Machine-learning estimates, not calculations

surrogate HSE06 predicts that a vanadium interstitial next to an iron interstitial in silicon-I has a binding energy (energy cost of separating the pair) for Feᵢ⁺ + vanadiumᵢ⁺ ⇌ (Feᵢ-vanadiumᵢ)²⁺ of 0.24 eV. estimated HSE06 gives the Se_F-V_F pair in fluorite CaF2 (remark: shallow levels aren't counted) a transition level for 0/-1 relative to the VBM of 8.6 eV.